Compound & Symmetry & Case & Theory & Remark & Charge-state transition level (-/0) referenced to the VBM [eV] \\
\hline
RbHS2O7 & No. 14 & rubidium vacancy & ML-HSE06 & further charges may be stable & 1.06 \\